tetragonal AgInY2 (P4/mmm, tetragonal) was studied in ML-DFT (r2SCAN), where its interband contribution to ε2 at 1.5 eV equals 24.2. tetragonal Cu4Mn12PdPt7 (P-4m2, tetragonal) was studied in ML-DFT (r2SCAN), where its interband contribution to ε2 at 1.5 eV equals 29.1.